These calculated values have been blurred a little, so none is exact

Compound, Symmetry, Case, Theory, Remark, Result
4H-SiC, P63mc, pair made of a beryllium-on-silicon substitution and a beryllium-on-silicon substitution, approximate HSE06 hybrid DFT, Be_Si–Be_Si(0) may not be converged; Be_Si–Be_Si can rearrange into a lower defect, binding energy (positive if they attract) (between neutral defects) 0.75 eV
α-Al2O3, R-3c, N on O's site next to a vacancy of O, approximate HSE06 hybrid DFT, -, binding energy (positive if they attract) (N_O(+1) + v_O(+2) → N_O–v_O(+3)) 0.15 eV